formula	theory	remark	result
GaAs0.4375Sb0.5625/In0.5625Al0.4375As0.6875P0.3125 on InP(001)	ML-HSE06 + SOC	this method failed a lab check	Ev(GaAs0.4375Sb0.5625) - Ev(In0.5625Al0.4375As0.6875P0.3125) 0.8 eV
Al0.375Ga0.625As0.8125P0.1875/InGaAs (In content 43.75%) heterostructure on GaAs(001)	ML-HSE06 + SOC	this method failed a lab check	Ev(Al0.375Ga0.625As0.8125P0.1875) - Ev(In0.4375Ga0.5625As) -0.4 eV
GeSn (Sn content 3.125%)/Si0.28125Ge0.65625Sn0.0625 heterostructure on InP(001)	ML-HSE06 + SOC	this method failed a lab check	Ev(Ge0.96875Sn0.03125) - Ev(Si0.28125Ge0.65625Sn0.0625) 0.2 eV
Zn0.5625Cd0.4375Se0.375Te0.625/ZnCdSe (Zn content 62.5%) heterostructure on InAs0.6875P0.3125(001)	ML-HSE06 + SOC	this method failed a lab check	Ev(Zn0.5625Cd0.4375Se0.375Te0.625) - Ev(Zn0.625Cd0.375Se) 0.5 eV
MgSSe (Se content 56.25%)/ZnSTe (Te content 75%) heterostructure on Ge(001)	ML-HSE06 + SOC	this method failed a lab check	Ev(MgS0.4375Se0.5625) - Ev(ZnS0.25Te0.75) -2.0 eV
In0.75Ga0.25As0.75Sb0.25/AlGaAs (Al content 50%) heterostructure on InAs(001)	ML-HSE06 + SOC	this method failed a lab check	Ev(In0.75Ga0.25As0.75Sb0.25) - Ev(Al0.5Ga0.5As) 0.2 eV
In0.5Al0.5As0.5625P0.4375/AlAs0.125P0.25Sb0.625 on InP(001)	ML-HSE06 + SOC	this method failed a lab check	Ev(In0.5Al0.5As0.5625P0.4375) - Ev(AlAs0.125P0.25Sb0.625) -0.5 eV
CdSSe (Se content 6.25%)/Si0.0625Ge0.875Sn0.0625 heterostructure on Ge(110)	ML-HSE06 + SOC	this method failed a lab check	Ev(CdS0.9375Se0.0625) - Ev(Si0.0625Ge0.875Sn0.0625) -1.9 eV
In0.1875Al0.6875Ga0.125N/AlGaN (Al content 81.25%) heterostructure on Al0.5625Ga0.4375N(0001)	ML-HSE06 + SOC	this method failed a lab check	Ev(In0.1875Al0.6875Ga0.125N) - Ev(Al0.8125Ga0.1875N) 0.4 eV
SiGe (Ge content 21.875%)/Ge heterostructure on Si0.5625Ge0.4375(110)	ML-HSE06 + SOC	this method failed a lab check	Ev(Si0.78125Ge0.21875) - Ev(Ge) -0.7 eV
ZnO/AlGaN (Al content 87.5%) heterostructure on ZnO(0001)	ML-HSE06 + SOC	this method failed a lab check	Ev(ZnO) - Ev(Al0.875Ga0.125N) 0.4 eV
In0.8125Ga0.1875As0.3125P0.6875/AlGaAs (Al content 68.75%) heterostructure on InP(001)	ML-HSE06 + SOC	this method failed a lab check	Ev(In0.8125Ga0.1875As0.3125P0.6875) - Ev(Al0.6875Ga0.3125As) -0.1 eV
GaSb/Zn0.625Mg0.375Te on InP(001)	ML-HSE06 + SOC	this method failed a lab check	Ev(GaSb) - Ev(Zn0.625Mg0.375Te) 1.0 eV
In0.4375Ga0.5625As0.625P0.375/Al0.375Ga0.625As0.9375Sb0.0625 on GaAs(001)	ML-HSE06 + SOC	this method failed a lab check	Ev(In0.4375Ga0.5625As0.625P0.375) - Ev(Al0.375Ga0.625As0.9375Sb0.0625) 0.0 eV
In0.5Al0.5As/AlAs0.625Sb0.375 on GaAs(001)	ML-HSE06 + SOC	this method failed a lab check	Ev(In0.5Al0.5As) - Ev(AlAs0.625Sb0.375) -0.3 eV
In0.125Al0.5Ga0.375N/In0.125Al0.375Ga0.5N on AlN(0001)	ML-HSE06 + SOC	this method failed a lab check	Ev(In0.125Al0.5Ga0.375N) - Ev(In0.125Al0.375Ga0.5N) -0.1 eV
Al0.125Ga0.875As0.5625Sb0.4375/MgSSe (Se content 50%) heterostructure on GaAs(110)	ML-HSE06 + SOC	this method failed a lab check	Ev(Al0.125Ga0.875As0.5625Sb0.4375) - Ev(MgS0.5Se0.5) 2.5 eV
AlGaP (Al content 12.5%)/SiSn (Sn content 3.125%) heterostructure on GaAs(001)	ML-HSE06 + SOC	this method failed a lab check	Ev(Al0.125Ga0.875P) - Ev(Si0.96875Sn0.03125) -0.3 eV
Hg0.25Zn0.4375Cd0.3125Se/HgMgS (Hg content 56.25%) heterostructure on InP(110)	ML-HSE06 + SOC	this method failed a lab check	Ev(Hg0.25Zn0.4375Cd0.3125Se) - Ev(Hg0.5625Mg0.4375S) 0.6 eV
InAs/InAsP (P content 87.5%) heterostructure on InAs(110)	ML-HSE06 + SOC	this method failed a lab check	Ev(InAs) - Ev(InAs0.125P0.875) 0.2 eV
GaAs/In0.375Al0.1875Ga0.4375As on GaAs(001)	ML-HSE06 + SOC	this method failed a lab check	Ev(GaAs) - Ev(In0.375Al0.1875Ga0.4375As) 0.0 eV
ZnCdSe (Zn content 25%)/Zn0.3125Cd0.1875Mg0.5Se heterostructure on Zn0.375Cd0.625Se(001)	ML-HSE06 + SOC	this method failed a lab check	Ev(Zn0.25Cd0.75Se) - Ev(Zn0.3125Cd0.1875Mg0.5Se) 0.4 eV
In0.625Ga0.375As0.0625P0.9375/GaAs heterostructure on In0.875Al0.125P(001)	ML-HSE06 + SOC	this method failed a lab check	Ev(In0.625Ga0.375As0.0625P0.9375) - Ev(GaAs) -0.4 eV
ZnSTe (Te content 93.75%)/In0.4375Al0.5625As0.75P0.25 heterostructure on InP(001)	ML-HSE06 + SOC	this method failed a lab check	Ev(ZnS0.0625Te0.9375) - Ev(In0.4375Al0.5625As0.75P0.25) 0.4 eV